1. film of cubic PrHg(111) on cubic CdS(111)A, lattice match 2: ML-r²SCAN+rVV10 (remark: this method failed a lab check) work of separation 1.9 J/m²
2. film of cubic SrPd2(111) on trigonal SiO2(10-10): ML-r²SCAN+rVV10 (remark: this method failed a lab check) work of separation 2.8 J/m²
3. film of cubic ScPt(110) on orthorhombic HfSi(210), lattice match 3: ML-r²SCAN+rVV10 (remark: this method failed a lab check) work of separation 2.6 J/m²
4. film of tetragonal LaCuOSe(101) on cubic LiBr(110), lattice match 2: ML-r²SCAN+rVV10 (remark: this method failed a lab check) work of separation 0.6 J/m²